Estimated by a model fitted to DFT

According to estimated r2SCAN+rVV10, cubic ZnS(110) with a cubic YPd3(100) overlayer (remark: this method failed a lab check: work of separation) has an ideal work of separation (W_sep) of 1.51 J/m². According to estimated r2SCAN+rVV10, orthorhombic Co2Si(001) with a cubic V3Si(100) overlayer has an ideal work of separation (W_sep) of 4.41 J/m².